post-perovskite CaPtO₃(110) grown on cubic Cu₃VS₄(110); ML-r²SCAN+rVV10 with HSE06 band edges; hole barrier from the film into the substrate: -0.27 eV
orthorhombic Sr₃P₄(110) grown on monoclinic TaON(111̄); ML-r²SCAN+rVV10 with HSE06 band edges; hole barrier from the film into the substrate: 2.19 eV
Fm-3m Mg2Si(110) on Cmc21 K2S3(010); ML-r²SCAN+rVV10 with HSE06 band edges; hole barrier from the film into the substrate: 1.75 eV
Cmc21 Ge2ON2(010) on P42/mnm ZnSb2O6(101); ML-r²SCAN+rVV10 with HSE06 band edges; hole barrier from the film into the substrate: 0.87 eV
tetragonal NbO₂(100) grown on rhombohedral MgTiO₃(0001); ML-r²SCAN+rVV10 with HSE06 band edges; hole barrier from the film into the substrate: 2.96 eV
orthorhombic Bi₂SiO₅(100) grown on hexagonal WSe₂(0001), fit 2; ML-r²SCAN+rVV10 with HSE06 band edges; hole barrier from the film into the substrate: -2.47 eV
Pnnm InS(010) on Pca21 HfO2(110); ML-r²SCAN+rVV10 with HSE06 band edges; hole barrier from the film into the substrate: 2.33 eV
orthorhombic MgSiN₂(010) grown on tetragonal SnO₂(110); ML-r²SCAN+rVV10 with HSE06 band edges; hole barrier from the film into the substrate: 1.36 eV
cubic PbS(110) grown on cubic BP(110); ML-r²SCAN+rVV10 with HSE06 band edges; hole barrier from the film into the substrate: 0.14 eV
cubic TlBr(110) grown on loellingite FeAs₂(010); ML-r²SCAN+rVV10 with HSE06 band edges; hole barrier from the film into the substrate: -0.73 eV
vacancy-ordered double perovskite Cs₂ZrCl₆(100) grown on cubic SiGe(110); ML-r²SCAN+rVV10 with HSE06 band edges; hole barrier from the film into the substrate: -2.35 eV
Fd-3m Si(100) on Pnma BaI2(100); ML-r²SCAN+rVV10 with HSE06 band edges; hole barrier from the film into the substrate: 1.94 eV
tetragonal CuGaTe₂(110) grown on orthorhombic CaNb₂O₄(100); ML-r²SCAN+rVV10 with HSE06 band edges; hole barrier from the film into the substrate: -0.22 eV
P-3m1 MgI2(0001) on P-3m1 CaI2(0001); ML-r²SCAN+rVV10 with HSE06 band edges; hole barrier from the film into the substrate: 0.11 eV
tetragonal Si₃Ge(112) [diamond structure (110)] grown on fluorite CaF₂(110); ML-r²SCAN+rVV10 with HSE06 band edges; hole barrier from the film into the substrate: 6.38 eV
hexagonal K₃Sb(0001) grown on tetragonal CuGaS₂(110); ML-r²SCAN+rVV10 with HSE06 band edges; hole barrier from the film into the substrate: 1.46 eV
cubic CuCl(110) grown on cubic BaSnO₃(100); ML-r²SCAN+rVV10 with HSE06 band edges; hole barrier from the film into the substrate: 1.74 eV
orthorhombic GaO₂H(100) grown on cubic Si(111); ML-r²SCAN+rVV10 with HSE06 band edges; hole barrier from the film into the substrate: -4.16 eV
cubic PtP₂(110) grown on tetragonal La₂O₂Te(103); ML-r²SCAN+rVV10 with HSE06 band edges; hole barrier from the film into the substrate: 0.03 eV
tetragonal AlInAs₂(001) [zincblende (100)] grown on orthorhombic YCuS₂(100); ML-r²SCAN+rVV10 with HSE06 band edges; hole barrier from the film into the substrate: 1.25 eV
rhombohedral Cs₂O(0001) grown on trigonal Sm₂O₂Se(011̄1), fit 2; ML-r²SCAN+rVV10 with HSE06 band edges (remark: 4f levels left out); hole barrier from the film into the substrate: 2.35 eV
trigonal AlPO₄(101̄0) grown on cubic MgSe(100); ML-r²SCAN+rVV10 with HSE06 band edges; hole barrier from the film into the substrate: -5.16 eV
tetragonal AgInSe₂(110) grown on rhombohedral LaAlO₃(112̄0); ML-r²SCAN+rVV10 with HSE06 band edges; hole barrier from the film into the substrate: 2.36 eV
zinc-blende BeTe(100) grown on loellingite FeAs₂(101); ML-r²SCAN+rVV10 with HSE06 band edges; hole barrier from the film into the substrate: -0.10 eV
Fm-3m MgO(100) on I-42d CdSnAs2(110); ML-r²SCAN+rVV10 with HSE06 band edges; hole barrier from the film into the substrate: -1.73 eV
rhombohedral RbLuO₂(101̄4) grown on orthorhombic KCuO₂(010); ML-r²SCAN+rVV10 with HSE06 band edges; hole barrier from the film into the substrate: 0.73 eV
rhombohedral MgB₉N(0001) grown on orthorhombic BaPdS₂(110); ML-r²SCAN+rVV10 with HSE06 band edges; hole barrier from the film into the substrate: 0.15 eV
cubic AlP(110) grown on tetragonal HfO₂(101); ML-r²SCAN+rVV10 with HSE06 band edges; hole barrier from the film into the substrate: 2.97 eV
hexagonal WS₂(0001) grown on scheelite CaWO₄(001); ML-r²SCAN+rVV10 with HSE06 band edges; hole barrier from the film into the substrate: 3.14 eV
cubic SrO(100) grown on cubic FeSi(100); ML-r²SCAN+rVV10 with HSE06 band edges; hole barrier from the film into the substrate: -2.38 eV
rhombohedral KNdS₂(0001) grown on cubic NaCl(100), fit 2; ML-r²SCAN+rVV10 with HSE06 band edges (remark: 4f levels left out); hole barrier from the film into the substrate: 4.06 eV
cubic C(111) grown on tetragonal KrF₂(112); ML-r²SCAN+rVV10 with HSE06 band edges; hole barrier from the film into the substrate: 1.06 eV